Machine-learning estimates, not calculations

| compound | method | remark | work of separation [J/m²] |
|---|---|---|---|
| Pm-3m SrHg(110) on Pnma YScO3(100) | surrogate r2SCAN+rVV10 | this method failed a lab check: work of separation | 1.33 |
| P63/mmc Be(0001)/P63/mmc Ti(10-11) | surrogate r2SCAN+rVV10 | - | 3.97 |
| Fm-3m Li2Se(111)/Fm-3m SrO(100) | surrogate r2SCAN+rVV10 | - | 0.87 |
| I4/mmm In(101)/P-6m2 LiPd(10-11) | surrogate r2SCAN+rVV10 | - | 1.92 |
| I4/mcm Cr5B3(112)/P63/m Sr3GaN3(0001) | surrogate r2SCAN+rVV10 | this method failed a lab check: work of separation | 2.66 |
| I4/mmm In(101) on I4/m Nb21S8(100) | surrogate r2SCAN+rVV10 | - | 2.16 |
| Cmce CoGe2(201)/Fm-3m Pd(110) | surrogate r2SCAN+rVV10 | - | 3.77 |
| Fm-3m CaF2(110)/P-4m2 CdZnTe2(100) [zincblende (110)] | surrogate r2SCAN+rVV10 | - | 0.27 |